Calculated results with some random noise added

With approximate r2SCAN, we obtain for interstitial Ga atoms carrying total charge +1 in HfZrO4 (ordered ferroelectric) a migration barrier (along [1 0 0]) of 0.97 eV.

With approximate HSE06, we obtain for Mn migration by the interstitial mechanism in BAs [F-43m] (zinc-blende, charge +1, unpaired electrons: 4) a migration barrier (in all three dimensions) of 1.57 eV.

Calculations on interstitially diffusing Fe with charge +3 in InGaZnO4 (ordered crystalline, unpaired electrons: 5) with approximate HSE06 yield a migration energy (along [0 1 0]) of 1.02 eV.

Calculations on the 1NN complex of a single Cl atom replacing O with Sc at a site normally held by Zr in monoclinic ZrO2 [P21/c] with approximate HSE06 yield a binding energy with the Fermi level at mid-gap of 0.7 eV.